Learned estimates of DFT results for materials that may not exist (not simulated directly).

Formula & Space group & Method & Ferromagnetic stabilization energy relative to the lowest competing magnetic order [meV per magnetic atom] \\
\hline
Zr3Fe2GeC3 & P4/mmm & ML-r2SCAN meta-GGA & -79 \\